Within ML-PBEsol, ordered K0.25Li1.75YScC2 [#9] is found to have a heat of formation of -0.2 eV/atom. Within ML-r²SCAN, YFe2BeSi [#107] is found to have a shear modulus of 59 GPa. Ca3BeO4 [#2] was studied in ML-r²SCAN, where its r2SCAN high-frequency relative permittivity equals 3.4. amorphous SiO2/HfO2 with a mixed-oxide dipole layer (75% Y, 25% Pm) was studied in ML-r²SCAN (remark: a learned potential made the glass; this method failed a lab check; the HfO2 is largely crystalline), where its shift in threshold voltage equals -0.44 V. Within ML-r2SCAN+rVV10 with HSE06 band edges, bcc Cs(111) on a cubic GaP(111)B substrate (remark: this method failed a lab check) is found to have a barrier height Φ_Bn of 1.2 eV. HgGa2Se4 (mercury gallium selenide) [#82] was studied in ML-r²SCAN, where its hole eff. mass equals 0.8 mₑ. SrY2Mg3 [P4/mmm] was studied in ML-r²SCAN, where its intraband plasma frequency equals 3.2 eV. Within ML-r2SCANh, Ti5Sn17V2O48 [#5] is found to have a predicted E_gap of 2.3 eV. The (Ge_Zr + Zr_Ge) defect complex in Zr4Ge3 [#191] (charge: 0) was studied in ML-r²SCAN, where its formation energy of a close antisite pair equals 4.8 eV. Within ML-r²SCAN, Fe4RhS8 [#160] is found to have a shear modulus of 46 GPa. Within ML-HSE06 with spin–orbit coupling, Si0.65625Ge0.34375/ZnSe on Ge(110) (remark: this method failed a lab check) is found to have a valence band offset of the first layer with respect to the second layer of 1.1 eV. Within ML-r²SCAN, a Ca3MgGa13Co3(01-12) slab [#166] is found to have an E_surf of 1.0 J/m^2. Co replacing Sn (CoSn) in PbSnTe2 [#160] (in the growth limit that most favours this defect) was studied in ML-r2SCAN+rVV10 with HSE06 band edges (remark: further charges may be stable), where its E_form (E_F at midgap) equals 1.0 eV. Within an ML model of a dielectric-dependent hybrid with spin–orbit coupling, KNb0.25Sb0.75O3/SrZr0.75Hf0.25O3 on BaZr0.25Ti0.75O3(001) (remark: this method failed a lab check) is found to have a conduction band offset of the second layer with respect to the first layer of 3.3 eV. Within ML-r²SCAN, La3Sn2Te2 [Immm] is found to have a heat of formation of -1.4 eV/atom. Within ML-r2SCAN+rVV10, ordered In4SnTe3.5S0.5 [#217] is found to have a shear modulus of 14 GPa. Within ML-r2SCAN+rVV10 with HSE06 band edges, Ho replacing Ca (HoCa) in CaZn2Sb2 [#164] (remark: further charges may be stable; 4f levels left out) is found to have a transition level ε(0/1+) measured from the VBM of 0.4 eV. Within ML-r2SCAN+rVV10 with HSE06 band edges, tetragonal MoB(001) on a cubic AlAs(110) substrate (remark: this method failed a lab check) is found to have a barrier height Φ_Bn of 0.7 eV. A dilute Si impurity in Sb (antimony) [#141] was studied in ML-r²SCAN, where its impurity solution energy relative to its pure element equals 0.6 eV. Pd(001)/LiNbO3(11−20) was studied in ML-r2SCAN+rVV10 with HSE06 band edges, where its barrier height Φ_Bn equals 1.4 eV. Within ML-r²SCAN, Ti3VN2 [#63] is found to have a shear modulus of 140 GPa. Within ML-r²SCAN, VIrAl12 [#38] is found to have a bulk modulus K of 112 GPa. Within ML-r2SCAN+rVV10 with HSE06 band edges, I41/a BaWO4(101) on C2/c V2Se9(110) is found to have a valence band offset of the film with respect to the substrate of -2.0 eV. Within ML-r²SCAN, a neutral Ga vacancy (VGa) in ordered Al0.75Ga0.25N [#8] (under gallium-rich conditions) is found to have a formation enthalpy of 7.7 eV. the ML α-In2Se3 (tetrahedral In down)/CoSi2(110) interface was studied in ML-r2SCAN+rVV10 with HSE06 band edges (remark: this method failed a lab check), where its barrier height Φ_Bn equals 0.4 eV. Within ML-r2SCAN with HSE06's shift, melt-quenched amorphous Al0.55Hf0.45OxNy (N/(N+O) = 0.12) (remark: a learned potential made the glass; this method failed a lab check) is found to have a predicted optical band gap E_g from the Tauc plot of 4.7 eV. Within ML-r2SCAN+rVV10 with HSE06 band edges, Al(001)/LaScO3(001) is found to have a barrier height Φ_Bn of 1.7 eV. Within ML-r²SCAN, La2N3H3 [#62] is found to have a predicted E_gap of 2.1 eV. C2/m SrBi2O4(100) on Fm-3m PbSe(110) was studied in ML-r2SCAN+rVV10 (remark: this method failed a lab check), where its ideal work of separation equals 0.3 J/m^2. Within ML-r²SCAN, the (102) surface of CoPtCa4 [P4/mmm] is found to have an E_surf of 0.7 J/m^2. Within ML-r²SCAN, the interface between Co3Pt and a-HfO2, with 4.5 interfacial O atoms per nm² (remark: a learned potential made the glass; this method failed a lab check) is found to have an effective gate work function φ_m,eff of 5.2 eV. the In0.375Al0.375Ga0.25P0.9375Sb0.0625/Si0.75Ge0.25 interface (substrate: Si0.25Ge0.75(001)) was studied in ML-HSE06 with spin–orbit coupling (remark: this method failed a lab check), where its conduction band offset of the second layer with respect to the first layer equals -0.5 eV.